Machine-learning estimates for materials that may not exist (not first-principles results).

Q: What does ML-r²SCAN give for LaGdSiO5 [P21/c, no. 14]?
A: The conduction-band polaron mass is 10.7 m_e.

Task: estimate the ML-r²SCAN result for La2SeNF7 [P21/m, no. 11].
Answer: conduction-band polaron mass 14.0 m_e

Task: estimate the ML-r2SCAN+rVV10 and r2SCAN result for FrKLaSI3 [Pmmn, no. 59].
Answer: conduction-band polaron mass 4.8 m_e

Task: estimate the ML-r²SCAN result for CaZr2Co2Ni2Ge2S10 [P-1, no. 2].
Answer: conduction-band polaron mass 1.64 m_e

Q: What does ML-r²SCAN give for BaSm2S4 [Pnma, no. 62]?
A: The conduction-band polaron mass is 0.73 m_e.

Q: What does ML-r2SCAN+rVV10 and r2SCAN give for Zn4Te3S [Pmn21, no. 31]?
A: The conduction-band polaron mass is 0.143 m_e.

Q: What does ML-r2SCAN+rVV10 and r2SCAN give for Cs2Cu2GeSe4 [P42/mcm, no. 132]?
A: The conduction-band polaron mass is 0.44 m_e.

Q: What does ML-r²SCAN give for LiGd6AlO11 [Ima2, no. 46]?
A: The conduction-band polaron mass is 3.49 m_e.

Task: estimate the ML-r²SCAN result for Ca2SbN3 [I-4c2, no. 120].
Answer: conduction-band polaron mass 0.398 m_e

Q: What does ML-r²SCAN give for EuSc2Al2TeSe6 [C2/m]?
A: The conduction-band polaron mass is 1.36 m_e.

Task: estimate the ML-r²SCAN result for Ra2Pt3O8 [R-3m].
Answer: conduction-band polaron mass 4.1 m_e

Task: estimate the ML-r²SCAN result for Ag2InGaSe4 [I-4, no. 82].
Answer: conduction-band polaron mass 0.083 m_e